Properties predicted by machine learning for materials that may not exist (not first-principles results):

crystal	space group	case	method	remark	transition level above valence band (0/-1) [eV]
BaGaBO₃F₂	P6₃/m, no. 176	N_O	ML-r2SCAN with HSE06 band edges	further charges may be stable	3.15
Mg3ZnO4	P4/mmm	Li on Mg's site	ML-r2SCAN with HSE06 band edges	further charges may be stable	0.57
Sr₇K₂Te₈	P3̄m1, no. 164	V_Te	ML-r2SCAN+rVV10 with HSE06 band edges	further charges may be stable	2.79
ordered Ga₀.₅Al₀.₅P	R3m, no. 160	O_P	ML-DFT-HSE06	further charges may be stable	1.62
Tm3AlO6	R-3	Br on O's site	ML-DFT-HSE06	further charges may be stable; 4f levels left out	5.91
YSrF₅	C2/c, no. 15	Mg_Y	ML-DFT-HSE06	further charges may be stable	1.58
ordered Zr₀.₇₅Ti₀.₂₅O₂	I4̄2m, no. 121	Hᵢ	ML-DFT-HSE06	further charges may be stable	4.39
RbH₂Cl₃O₉	P1, no. 1	V_H	ML-DFT-HSE06	further charges may be stable	2.17
As₂Se₂O₉	Cc, no. 9	N_O	ML-r2SCAN with HSE06 band edges	further charges may be stable	1.60
SnThCsP₃	Cmcm, no. 63	V_P	ML-DD-RSH-CAM	further charges may be stable	1.33
CdAg₂GeSeS₃	Cm, no. 8	I_S	ML-DFT-HSE06	further charges may be stable	1.38
GaTlNa₂O₄	P3̄m1, no. 164	N_O	ML-DFT-HSE06	further charges may be stable	1.62
CuDyBaSe₃	Cmcm, no. 63	N_Se	ML-r2SCAN+rVV10 with HSE06 band edges	further charges may be stable; 4f levels left out	0.16
double perovskite ErNaCs₂Cl₆	-	O_Cl	ML-DFT-HSE06	further charges may be stable; 4f levels left out	2.47
MoIn₂O₆	P4₂/mnm, no. 136	Nb_Mo	ML-DFT-HSE06	further charges may be stable	0.68
Sr2GaNbO6	I4/m	Ti on Nb's site	ML-r2SCAN with HSE06 band edges	further charges may be stable	0.87